formula & symmetry & method & predicted band gap [eV] \\
\hline
CuInSiSe$_4$ & I$\bar{4}$ & ML-DD-RSH-CAM with spin-orbit coupling & 2.56 \\